1. Si2Te3 (R-3m), V_Te×, Te-rich conditions: ML-DFT-r2SCAN formation energy E_f 0.72 eV